Rough figures, taken from calculations and perturbed at random

Q: What does approximate r2SCAN give for mobile interstitial H in Ni (Fm-3m) (fcc)?
A: The migration barrier (in all three dimensions) is 0.59 eV.

Q: What does approximate HSE06 give for substitutional W on the Ti sublattice diffusing with a Ti vacancy, q = -2 in TiO2 (I41/amd) (anatase)?
A: The rate-limiting migration barrier (along [1 0 0]) is 2.74 eV.

Q: What does approximate HSE06 give for the 0 state of diffusing Ni interstitials in La2O3 (P-3m1) (hexagonal)?
A: The rate-limiting migration barrier (within the (0 0 1) plane) is 0.67 eV.

Task: estimate the approximate r2SCAN result for P(i)(+1) in 3C-SiC (unpaired electrons: 2) (remark: If the spin changes on the way, to 0 unpaired electrons, the barrier in HSE06 could be as low as 2.20 eV).
Answer: migration energy (in all three dimensions) 2.32 eV

Task: estimate the approximate HSE06 result for interstitial C diffusion in GaP (F-43m) (zinc-blende, charge +2).
Answer: migration barrier (in all three dimensions) 1.53 eV

Task: estimate the approximate r2SCAN result for interstitial Si [0] in BN (P63/mmc) (hexagonal, unpaired electrons: 2).
Answer: long-range migration barrier (within the (0 0 1) plane) 0.04 eV